# Learned estimates of DFT results for known or invented materials (not calculations)

monolayer WSSe (S side down) on HfN(100) | ML-r2SCAN+rVV10 with HSE06 band edges (remark: this method failed a lab check) | Schottky barrier Φn 0.37 eV
single-layer PtS2 on a V(100) electrode | ML-r2SCAN+rVV10 with HSE06 band edges (remark: this method failed a lab check) | Schottky barrier Φn 2.08 eV
single-layer Bi2Te3 on a Sb(01-12) electrode | ML-r2SCAN+rVV10 with HSE06 band edges (remark: this method failed a lab check) | Schottky barrier Φn -0.62 eV
single-layer PdSe2 on an As(0001) electrode | ML-r2SCAN+rVV10 with HSE06 band edges (remark: this method failed a lab check) | Schottky barrier Φn 0.87 eV
monolayer SnS on AuIn2(111) | ML-r2SCAN+rVV10 with HSE06 band edges (remark: this method failed a lab check) | Schottky barrier Φn 0.83 eV
single-layer SnO on a CuZn(110) electrode | ML-r2SCAN+rVV10 with HSE06 band edges (remark: this method failed a lab check) | Schottky barrier Φn 1.44 eV
monolayer BiOCl on Cd(0001) | ML-r2SCAN+rVV10 with HSE06 band edges (remark: this method failed a lab check) | Schottky barrier Φn -0.36 eV
single-layer MoSi2N4 on a HfN(100) electrode | ML-r2SCAN+rVV10 with HSE06 band edges (remark: this method failed a lab check) | Schottky barrier Φn -0.15 eV